Machine-learning estimates, not calculations

estimated HSE06 gives Br migration by the interstitial mechanism in LaAlO3 (R-3c) (rhombohedral, charge -1) a migration barrier of 1.25 eV. estimated HSE06 gives V$_{\mathrm{Si}}$-mediated Lu$_{\mathrm{Si}}$ diffusion in 4H-SiC (neutral) a migration barrier of 5.53 eV.